Estimates for ideal, clean interfaces

formula, functional, remark, work of separation [J/m^2]
YMg(100)/AgI(110), ML-predicted r2SCAN+rVV10, this method failed a lab check: work of separation, 1.82
SnSe(100) (Pnma)/RbTmS2(10-14), ML-predicted r2SCAN+rVV10, -, 0.63
YSb(100)/RbH(110), ML-predicted r2SCAN+rVV10, this method failed a lab check: work of separation, 0.58
TaSi2(10-10)/Ti5Al2C3(0001), ML-predicted r2SCAN+rVV10, -, 4.1
P4/mmm FePt(001) on P42/mnm FeGa3(001), ML-predicted r2SCAN+rVV10, this method failed a lab check: work of separation, 3.68
cubic ZnS(100)/Ca3Ti2O7(100), ML-predicted r2SCAN+rVV10, -, 1.21
LaSe(100)/TaC(100), ML-predicted r2SCAN+rVV10, -, 1.39
TbMg(111)/MgF2(101), ML-predicted r2SCAN+rVV10, this method failed a lab check: work of separation, 1.11